Q: What does ML-r2SCAN give for Sc12Al6GaSn3BSe3 in P-6m2?
A: The longitudinal sound speed is 5.95 km/s.

Task: estimate the ML-r2SCAN result for monoclinic NaRh(SiO4)2 in P2_1/m.
Answer: longitudinal sound speed 5.14 km/s

Q: What does ML-r2SCAN give for hexagonal Ti4AuC2Sb in P-6m2?
A: The longitudinal sound speed is 5.67 km/s.

Q: What does ML-r²SCAN+rVV10 give for trigonal Cs3Pb2Br9 in P-3m1?
A: The longitudinal sound speed is 2.38 km/s.

Task: estimate the ML-r2SCAN result for hexagonal Hf3NiAu2Al3 in P-62m.
Answer: longitudinal sound speed 4.77 km/s

Q: What does ML-r2SCAN give for monoclinic Ba3Ca6Nb5In3Ga3W3 in Pm?
A: The longitudinal sound speed is 3.57 km/s.

Task: estimate the ML-r2SCAN result for triclinic Ca2PdSnO6 in P-1.
Answer: longitudinal sound speed 7.00 km/s

Task: estimate the ML-r2SCAN result for orthorhombic Ca3MgAl2InPt2 in Fdd2.
Answer: longitudinal sound speed 4.15 km/s

Q: What does ML-r2SCAN give for triclinic YZr2Sc4Mn8 in P1?
A: The longitudinal sound speed is 4.93 km/s.

Task: estimate the ML-r2SCAN result for MnRh4Ir2Pt2 in C2/m.
Answer: longitudinal sound speed 5.27 km/s

Task: estimate the ML-r2SCAN result for Ni5Ga3B2 in P4/mbm.
Answer: longitudinal sound speed 5.89 km/s

Task: estimate the ML-r2SCAN result for tetragonal RaPdF4 in I4/mcm.
Answer: longitudinal sound speed 3.53 km/s

Task: estimate the ML-r²SCAN+rVV10 result for triclinic Al20H28N2O4 in P-1.
Answer: longitudinal sound speed 5.51 km/s

Task: estimate the ML-r2SCAN result for tetragonal Y8SnP3Se4 in P-4m2.
Answer: longitudinal sound speed 5.28 km/s

Q: What does ML-r2SCAN give for hexagonal RbCd14In3B14Ir7 in P-6?
A: The longitudinal sound speed is 4.02 km/s.

Q: What does ML-r2SCAN give for tetragonal ZnSiS2 in I-42d?
A: The longitudinal sound speed is 5.79 km/s.

Q: What does ML-r2SCAN give for trigonal PuSn2 in P31m?
A: The longitudinal sound speed is 3.13 km/s.

Q: What does ML-r2SCAN give for BeAl5Si2O12 in P21/c?
A: The longitudinal sound speed is 9.77 km/s.

Task: estimate the ML-r2SCAN result for monoclinic Cs3ZnInSn3 in P2_1/m.
Answer: longitudinal sound speed 2.25 km/s

Q: What does ML-r²SCAN+rVV10 give for Sr3CaBi4Cl4O8 in Cc?
A: The longitudinal sound speed is 3.69 km/s.

Q: What does ML-r2SCAN give for tetragonal Pr3Lu6Zr10Ta5 in I4/mmm?
A: The longitudinal sound speed is 3.56 km/s.

Q: What does ML-r2SCAN give for orthorhombic V5Cr in Cmmm?
A: The longitudinal sound speed is 5.56 km/s.

Q: What does ML-r2SCAN give for orthorhombic BiCd2O2(VO4) in Pnma?
A: The longitudinal sound speed is 4.28 km/s.

Q: What does ML-r2SCAN give for tetragonal SrVAgP in P4/nmm?
A: The longitudinal sound speed is 4.13 km/s.